Neural-network predictions for known or invented materials (not first-principles results):

We ran ML-r2SCAN+rVV10 on PbGeSe4 (P-42c) and found that its hole effective mass is 0.9 mₑ.
When Na2Hf3Zn8P10 (Pm) is calculated with ML-DFT (r2SCAN), the ε_inf is 12.
We ran ML-DFT (r2SCAN) on HoHfAl2GaHg3 (R3) (remark: 4f levels left out) and found that its predicted VBM–CBM gap is 0.0 eV.
When N18H48GeSi4 (R3) is calculated with ML-r2SCAN+rVV10, the effective mass of electrons is 0.6 mₑ.